{"formula": "La2ZrNbFeRu4", "sg": "Fm-3m", "xc": "ML-r2SCAN", "energy by which FM order is favored over the best competing order [meV per magnetic atom]": 2}
{"formula": "In7GaSb8", "sg": "F-43m", "case": "at 300 K", "xc": "ML-r²SCAN+rVV10", "heat capacity at constant volume (Cv) [MJ/(m³ K)]": 1.17}
{"formula": "Li12HO8F3", "sg": "P-3m1", "xc": "ML-r2SCAN", "density of states effective mass of holes [mₑ]": 8.3}
{"formula": "Ti5VNi4", "sg": "P4/mmm", "xc": "ML-r2SCAN", "mean ε2 over 800–2500 nm (interband only, no Drude term)": 43.4}